Rough figures, taken from calculations and perturbed at random.

In this work, the E_bind (neutral defects, positive if bound) for Zn on Si's site next to interstitial Li in diamond cubic Si (Fd-3m) at the approximate hybrid DFT (HSE06) level is 1.42 eV.
The value we adopt for the approximate hybrid DFT (HSE06) E_bind (neutral defects, positive if bound) of the Ti–Al complex (TiHf–AlHf) in monoclinic ordered Hf₀.₅Zr₀.₅O₂ (No. 7, alloy with ordered site occupancy) (remark: Al_Hf–Ti_Hf can rearrange into a lower defect) is 0.55 eV.
The approximate hybrid DFT (HSE06) number for the E_bind (neutral defects, positive if bound) of the Y–F complex (YGe–FO) in alpha-quartz GeO₂ (No. 152) (remark: Y_Ge can rearrange into a lower defect) is about 4.72 eV.
Going by approximate hybrid DFT (HSE06), the E_bind (neutral defects, positive if bound) for the vacancy–Sn complex (VZn–SnGa) in monoclinic InGaZnO₄ (No. 10, alloy with ordered site occupancy) (remark: the host may rearrange around v_Zn(0)) should be about 3.00 eV.
For the E_bind (neutral defects, positive if bound) for the Si–O complex (SiAs–OAs) in GaAs, the approximate hybrid DFT (HSE06) value is 1.93 eV.
If approximate hybrid DFT (HSE06) is used for the C–B complex (CSi–BSi) in 3C-SiC, the resulting E_bind (neutral defects, positive if bound) is about 0.29 eV.
The E_bind (neutral defects, positive if bound) that approximate hybrid DFT (HSE06) assigns to In on Sn's site next to N on O's site in rutile SnO2 (P42/mnm) is 0.43 eV.
The value we adopt for the approximate hybrid DFT (HSE06) E_bind (neutral defects, positive if bound) of the vacancy–Hf complex (VLa–HfLa) in hexagonal La₂O₃ (No. 164) (remark: a level of Hf_La(0) may be missing; the host may rearrange around v_La(0)) is about 4.74 eV.
Q: What is the approximate hybrid DFT (HSE06) E_bind (neutral defects, positive if bound) for the O–Ta complex (Oᵢ–Ta_Zr) in baddeleyite (ZrO₂)? A: about 2.25 eV.
In this work, the E_bind (neutral defects, positive if bound) for the Ga–B complex (GaSi–BSi) in 4H-SiC (No. 186) at the approximate hybrid DFT (HSE06) level is about 0.3 eV.
The entry for the Zn–Zn complex (ZnGa–ZnGa) in GaP records the approximate hybrid DFT (HSE06) E_bind (neutral defects, positive if bound) as 0.12 eV.
